In place of calculations or measurements, all entries below give a machine-learned model's estimate of what the named method would yield. Some random noise has been added.

As for the Cr3Si (A15)/SiGe(001) interface with Se substituting for Si (remark: an idealized interface), the dopant segregation energy (best interface site relative to the semiconductor interior, negative if the interface is preferred) with ML-DFT-r2SCAN comes out at about -1.78 eV.
Note on one Mn atom in an interstitial position where ZrSi2 meets Ge(110) (remark: an idealized interface): dopant segregation energy (best interface site relative to the semiconductor interior, negative if the interface is preferred) with ML-DFT-r2SCAN is -4.8 eV.
Evaluating the binding energy (positive if they attract) (between neutral defects) for an Ag–Cd defect pair (Ag_Ge–Cd_Ge) in diamond-cubic Ge (Fd-3m) with ML-DFT-HSE06 gives 0.93 eV.
For the tellurium-hydrogen pair (Te_Si–H_i) in Si, the binding energy Eb (neutral defects, positive if bound) at the ML-DFT-HSE06 level of theory is about 0.59 eV.
This section concerns the Ru–Co complex (Ru_W–Co_i) in 2H-WSe2, whose binding energy Eb (positive if bound) for neutral defects in ML-DFT-HSE06 is about 0.9 eV.
